Surrogate-model predictions

[ML-predicted r2SCAN+rVV10] Ti(10-10) (P63/mmc)/LuIr2(111) (Fd-3m) interface: work of separation = 5.68 J/m²
[ML-predicted r2SCAN+rVV10] Rh(110) (Fm-3m)/SrRuO3(010) (Pnma) interface: work of separation = 3.19 J/m²
[ML-predicted r2SCAN+rVV10] NdTe(100) (Fm-3m)/Ga2O3(0001) (R-3c) interface (remark: this method failed a lab check: work of separation): work of separation = 1.62 J/m²
[ML-predicted r2SCAN+rVV10] TiAl-terminated antiperovskite-type Ti3AlC(111) with a W(110) overlayer (remark: this method has passed no lab check, and failed one on pairs that react): work of separation = 5.55 J/m²